Compound & Space group & System & Theory & Result \\
\hline
La6MgZn2Se4S8 & P-1, #2 & at 300 K & ML-r2SCAN & lattice thermal conductivity at a crystallite size of 100 nm 1.05 W m⁻¹ K⁻¹ \\
Ibam SiS2(010)/P21/c HfO2(10-1) & - & - & ML-r2SCAN+rVV10 & interfacial dipole -0.53 eV \\